Estimated by a model fitted to DFT

crystal; functional; remark; ideal work of separation (W_sep) [J m-2]
Ta₂Se(001) deposited on CaMoO₄(001); ML-r2SCAN+rVV10; this method failed a lab check: work of separation; 0.39
LiF(100) deposited on Ca₃Ti₂O₇(100); ML-r2SCAN+rVV10; -; 0.73
Pnma YCrO3(001) on P-43m Cu3NbS4(110); ML-r2SCAN+rVV10; -; 1.27
I41/amd HfSiO4(110) on Fm-3m KBr(100); ML-r2SCAN+rVV10; -; 0.37